Rough figures, taken from calculations and perturbed at random.

Estimated unrelaxed work of adhesion for the As(011̄2)–single-layer MoSSe (S side down) interface (approximate r2SCAN+rVV10): 0.93 J m⁻².
With exchange and correlation described by approximate r2SCAN (VASP, relaxed), the energy change on segregation from the bulk for a-Ni₀.₅₀Si₀.₅₀/Si contact sample #3 with Si-site Sb in the film (site #1, neighbors 1 × Ni, 3 × Si) is -0.82 eV.
Within approximate PBE0, the complex binding energy (Al_Ga⁰ + Gaᵢ⁺ → (Al_Ga–Gaᵢ)⁺, energy released on pairing) for Al on Ga's site next to interstitial Ga in β-Ga2O3 (C2/m) comes to about -0.47 eV.
Estimated valence band discontinuity ΔE_v (positive if higher in Ge) for the Ge-on-Si(001) heterointerface (approximate DFT (r2SCAN)): about 1.0 eV.
We report the approximate r2SCAN+rVV10 with HSE06 band edges valence band discontinuity ΔE_v (positive if higher in the film) for the InSb(110)/t-ZrO₂(100) heterointerface as 3.92 eV.
As for NbC on Ge(001) (remark: this method failed its lab check), the Schottky barrier height for holes with approximate r2SCAN with HSE06 band edges comes out at about 0.1 eV.
The short answer is that the approximate r2SCAN+rVV10 with HSE06 band edges valence band discontinuity ΔE_v (positive if higher in the bottom layer) for the 2D heterostructure CdCl₂/PtTe₂ (remark: this method failed a lab check: barrier for holes) is about 4.70 eV.
For a Hf–vacancy defect pair (Hf_Si–v_Si) in beta-silicon nitride (remark: Hf_Si–v_Si(0) can rearrange into a lower defect; the host may rearrange around Hf_Si–v_Si(0); the host may rearrange around Hf_Si–v_Si(-1); Hf_Si–v_Si can rearrange into a lower defect), approximate DFT (r2SCAN) gives the (0/-) charge transition level above the VBM as 1.16 eV.
[approximate dielectric-dependent hybrid + SOC] The conduction band discontinuity ΔE_c (positive if higher in the second layer) for the interface of β-AlₓIn₁₋ₓGaO₃ (x = 0.75) with β-(InₓGa₁₋ₓ)₂O₃ (x = 0.125), pseudomorphic on β-Al₀.₇₅In₀.₂₅GaO₃(2̄01) is -0.56 eV.
Checked the approximate DFT (r2SCAN) highest TS energy among impurity hops for diffusion of the B_Ge-v_Ge complex in Ge (germanium) (1- charge state) (remark: At the lowest form or the saddle a carrier is only weakly bound, and spreads over much of the supercell) and got 1.92 eV.
